Learned estimates of DFT results for known or invented materials

We ran an ML model of a learned potential on Si0.57Ti0.43OxNy glass (N/(N+O) = 0.22) and found that its mass per unit volume is 3.10 g cm⁻³.

We ran ML-r2SCAN+rVV10 on bilayer SiGe (remark: this method failed a lab check) and found that its work of adhesion is 0.341 J/m².

When BaBeBi [C2/m] is calculated with ML-PBEsol, the estimated energy gap is 0.00 eV.

We ran ML-r²SCAN on the (Se_Ag + Ag_Se) defect complex in Cr2Ag9Bi2Se3F15 [P21/m] (charge: 0) and found that its site-exchange energy for two neighboring atoms is 1.96 eV.

We ran ML-HSE06 on La2MgZrS6 [P21/c] and found that its clamped-ion dielectric permittivity ε(∞) is 6.66.

When aluminum(001) on a barium sulfate (001) substrate is calculated with ML-r2SCAN+rVV10 with HSE06 band edges, the Schottky barrier Φ_n is 3.50 eV.

We ran ML-r²SCAN on the TiNi3/aluminum arsenide (110) contact and found that its interfacial energy γ is 1.18 J/m².

We ran ML-DD-RSH-CAM on the V(B) defect in Sn5(BF4)F9 [P21/c] (remark: further charges may be stable) and found that its donor level (0/+) above E_v is 2.09 eV.

When HfTiSnO6 [P42nm] is calculated with ML-HSE06, the estimated energy gap is 3.83 eV.

When MgMn3Zn4NiF18 [P-31c] is calculated with ML-r2SCAN+U, the electron effective mass m* is 0.53 mₑ.

When YCdFeP [P6/mmm] is calculated with ML-r2SCAN+rVV10, the modulus of rigidity is 39.0 GPa.

When Ra2Cu2VF12 [P-1] is calculated with ML-r2SCAN+U, the estimated energy gap is 1.32 eV.